Estimated by a model fitted to DFT

Within surrogate HSE06, N on C's site next to interstitial Ni in C (Fd-3m) is found to have an Eb ((N_C-Ni_i) (q = -1) formed from N_C (q = -1) + Ni_i (q = 0), positive means attraction) of 2.32 eV.
Within ML-HSE06, Sn on Si's site next to interstitial H in β-Si3N4 (P63/m) (remark: shallow levels aren't counted) is found to have an ε(1-/3-) − Ev of 5.14 eV.
The Bi–vacancy pair moving on the Si sublattice in 4H-carborundum (+2 charge state) was studied in surrogate HSE06, where its migration barrier equals 6.73 eV.
Zr_i migration in α-quartz silicon(IV) oxide (+1 charge state) was studied in surrogate HSE06, where its migration barrier equals 0.57 eV.
Within ML-estimated HSE06, the Sc-Si pair (Sc_Hf–Si_Hf) in monoclinic hafnium(IV) oxide (#14) is found to have an Eb ((Sc_Hf-Si_Hf) (q = +2) formed from Sc_Hf (q = +1) + Si_Hf (q = +1), positive means attraction) of 0.48 eV.
B on Ge's site next to interstitial F in alpha-quartz GeO2 (P3121) was studied in ML-estimated HSE06 (remark: shallow levels aren't counted), where its ε(0/1-) − Ev equals 2.55 eV.
S_i migration in CdTe (cadmium(II) telluride) (-2 charge state) was studied in ML-predicted HSE06, where its migration barrier equals 1.09 eV.
Zr_i migration in GaN (gallium mononitride) (+4 charge state) was studied in surrogate r2SCAN, where its migration barrier equals 1.65 eV.